# A fitted model's guesses for known or invented materials

formula, space group, theory, remark, predicted onset above band gap [eV]
NaMg2GaTe4, #121, ML-r2SCAN+rVV10 shifted to the HSE06 gap, -, 0.150
CaThBr6, #51, ML-r2SCAN+rVV10 shifted to the HSE06 gap, -, 0.336
CsAlHgSe3, #15, ML-r2SCAN+rVV10 shifted to the HSE06 gap, -, 0.280
Sc8MgHf4O20, Pm, ML-r2SCAN shifted to the HSE06 gap, -, 0.141
NaCuHP2O7, #2, ML-r2SCAN+U shifted to the HSE06 gap, -, 0.052
Sr5PbSe6, #12, ML-r2SCAN+rVV10 shifted to the HSE06 gap, -, 0.281
C20H30S, #5, ML-r2SCAN+rVV10 shifted to the HSE06 gap, -, 0.076
P26H36CoN2O14, #2, ML-r2SCAN+rVV10 shifted to the HSE06 gap, -, 0.776
NaGaMo2O8, #13, ML-r2SCAN shifted to the HSE06 gap, -, 0.129
Ac2Zr2O5Te2, I4/mmm, ML-r2SCAN+rVV10 shifted to the HSE06 gap, -, 0.511
NaLiMgTe2, #4, ML-r2SCAN+rVV10 shifted to the HSE06 gap, -, 0.127
SnNiRu2O8, C2/m, ML-r2SCAN+U shifted to the HSE06 gap, -, 0.164
Rb2LiY2Cl9, #150, ML-r2SCAN shifted to the HSE06 gap+SOC, -, 0.083
Sr4P2Te, #227, ML-r2SCAN shifted to the HSE06 gap, -, 0.663
Rb2SnAs2O6, P-3m1, ML-r2SCAN shifted to the HSE06 gap, -, 0.533
Cs2LiIrF6, P-3m1, ML-r2SCAN+rVV10 shifted to the HSE06 gap, -, 1.159
KMn(SeO4)2, #2, ML-r2SCAN+U shifted to the HSE06 gap, -, 0.166
Be3TeSe2, #9, ML-r2SCAN+rVV10 shifted to the HSE06 gap, -, 1.188
CdICl, P3m1, ML-r2SCAN shifted to the HSE06 gap+SOC, -, 0.421
K3Ho3As2Se9, #166, ML-r2SCAN+rVV10 shifted to the HSE06 gap, 4f levels left out, 0.350
KHF5, P-1, ML-r2SCAN+rVV10 shifted to the HSE06 gap, -, 0.014
Ce3As5P10O42, #1, ML-r2SCAN+U shifted to the HSE06 gap, -, 1.095
Ca3Sc2Zr2SiO12, #142, ML-r2SCAN+U shifted to the HSE06 gap, -, 0.356
Cu2(OH)3Br, #12, ML-r2SCAN shifted to the HSE06 gap, -, 0.143
Zn2PtPuO6, C2/m, ML-r2SCAN shifted to the HSE06 gap, -, 0.129
CuMg2InSe4, #121, ML-r2SCAN shifted to the HSE06 gap, -, 0.040
CuPtAsS2, Cmc21, ML-r2SCAN shifted to the HSE06 gap, -, 0.468
ScIn2F7, #8, ML-r2SCAN shifted to the HSE06 gap, -, 0.227
Fr2SrMgF6, #123, ML-r2SCAN shifted to the HSE06 gap, -, 0.111
BaBeSi2S6, #140, ML-r2SCAN+rVV10 shifted to the HSE06 gap, -, 0.440
MgBe2WN4, #121, ML-r2SCAN+rVV10 shifted to the HSE06 gap, -, 0.553
Ba3GaS4Cl, Pnma, ML-r2SCAN+rVV10 shifted to the HSE06 gap, -, 0.259